Machine-learning estimates for possibly hypothetical materials (not simulated directly):

When amorphous Si64Mg21Fe15 oxide is calculated with ML-r2SCAN with HSE06's shift (remark: a learned potential made the glass; this method failed a lab check), the predicted Tauc gap energy E_T is 4.78 eV.
We ran ML-r2SCAN+rVV10 on amorphous Si-Sn-O (cation ratio Si:Sn = 84:16) (remark: a learned potential made the glass) and found that its density ρ is 2.80 g/cm^3.
When a film of Sc2C(0001) [P-3m1] on CdTe(110) [F-43m] is calculated with ML-r2SCAN+rVV10 (remark: this method failed a lab check), the work of separation W_sep is 1.85 J m⁻².
When a (30-31) slab of Au-In-Sn compound Au2In2Sn (space group No. 194) is calculated with ML-DFT (r2SCAN), the E_vac − E_F is 4.25 eV.
When a (001) slab of Ba-Rh-Ag-Au compound Ba8RhAg2Au (space group No. 1) is calculated with ML-DFT (r2SCAN), the E_vac − E_F is 2.36 eV.
When amorphous Zr–Fe–B (33 at.% Zr, 29 at.% Fe and 38 at.% B) is calculated with ML-DFT (r2SCAN) (remark: a learned potential made the glass; the modulus is about 15% above a fully relaxed glass's), the E is 158 GPa.
When GeSn4S4 (space group P-3m1) is calculated with ML-r2SCAN+rVV10, the modulus of rigidity (G) is 17.0 GPa.
When Ba3F19Mg2Nb5O8 (space group No. 2) is calculated with ML-DFT (r2SCAN), the electronic contribution to the dielectric constant is 2.84.
We ran ML-r2SCAN+U on Lu3Ta2VO6 (lutetium tantalum vanadium oxide) (space group No. 4) and found that its hole effective mass m_p* is 1.49 m0.
We ran ML-DFT (r2SCAN) on a (116) slab of Ce-Mg-Tl-Sn compound Ce3Mg3Tl2Sn (space group No. 139) and found that its E_vac − E_F is 3.48 eV.
When Ca7BeMo8O32 (calcium beryllium molybdenum oxide) (space group No. 1) is calculated with ML-DFT (r2SCAN), the hole effective mass m_p* is 8.8 m0.
When Au4Ga4ScSi15W6 (space group No. 8) is calculated with ML-DFT (r2SCAN), the heat of formation is -0.18 eV atom⁻¹.
When the (0001) surface of AgAsSO6 (space group P312) (from the bulk band edges) is calculated with ML-hybrid DFT (HSE06), the valence band maximum below the vacuum level is 5.86 eV.
We ran ML-DFT (r2SCAN) on the (103) surface of LiErF4 (space group I41/amd) and found that its γ_surf is 0.64 J m⁻².
We ran ML-DFT (r2SCAN) on AlCNTi (space group No. 31) and found that its electronic contribution to the dielectric constant is 9.7.
We ran ML-r2SCAN+rVV10 on amorphous LaYON (30.5 at.% La, 12.5 at.% Y, 42.2 at.% O and 14.8 at.% N) (remark: a learned potential made the glass) and found that its formation energy is -3.03 eV atom⁻¹.
We ran an ML model of a dielectric-dependent hybrid with spin–orbit coupling on the interface of BaSnO3 with K0.5Ag0.5NbO3, pseudomorphic on LaAl0.5In0.5O3(001) (remark: this method failed a lab check) and found that its valence-band edge of BaSnO3 above that of K0.5Ag0.5NbO3 is -0.97 eV.
We ran ML-RPBE on a (102) slab of W-Pd compound W3Pd13 (space group No. 139) and found that its RPBE adsorption energy of O is -0.86 eV.
When the Y-Cu-Al compound Y2Cu3Al5 (space group No. 36) is calculated with ML-DFT (r2SCAN), the electron-phonon resistivity at 300 K is 28.0 uOhm cm.
We ran ML-r2SCAN+rVV10 on a film of TaB2(10-12) [P6/mmm] on Zn3P2(001) [P42/nmc] (remark: this method failed a lab check) and found that its work of separation W_sep is 2.39 J m⁻².
When the (601) surface of Ba3Ir4As4 (space group C2/m) is calculated with ML-DFT (r2SCAN), the γ_surf is 0.70 J m⁻².
When ScPd on top of BP(001) is calculated with ML-DFT (r2SCAN), the interfacial energy is 0.45 J m⁻².
We ran ML-r2SCAN+rVV10 on the Sc-Mg-In compound Sc4MgIn3 (space group No. 51) and found that its bulk modulus B is 70 GPa.
We ran ML-DFT (r2SCAN) on TbCoSi2 (terbium cobalt silicide) (space group No. 63) and found that its intraband plasma frequency is 4.69 eV.
When ordered Cs1.5Na0.5BeH4 (space group No. 164) is calculated with ML-DFT (r2SCAN), the average electron effective mass is 0.67 m0.
We ran ML-DFT (r2SCAN) on Mg and Pd on each other's sites in Mg-Pd-In compound Mg6PdIn3 (space group No. 11) (charge: 0) and found that its energy cost of swapping two nearby atoms is 0.68 eV.
We ran ML-DFT (r2SCAN) on HfRh on top of CdSe(10-10) and found that its interfacial energy is 0.03 J m⁻².
When BaCeSe3 (barium cerium selenide) (space group No. 154) is calculated with ML-r2SCAN+U, the modulus of rigidity (G) is 19.3 GPa.
When a film of CdZnTe2(100) [P-4m2] [zincblende (110)] on Sm(0001) [P63/mmc] is calculated with ML-r2SCAN+rVV10 (remark: this method failed a lab check), the work of separation W_sep is 1.90 J m⁻².
When Ga(010) deposited on S-ended 211 MAX-structured Ti2SC(0001) is calculated with ML-r2SCAN+rVV10 (remark: this method failed a lab check), the work of separation W_sep is 1.46 J m⁻².
We ran ML-DFT (r2SCAN) on the Ti-Cu compound Ti5Cu (space group No. 12) and found that its modulus of rigidity (G) is 47.5 GPa.
We ran ML-r2SCAN+rVV10 on amorphous Sn69Ge19Ti12 oxide (remark: a learned potential made the glass) and found that its E is 115 GPa.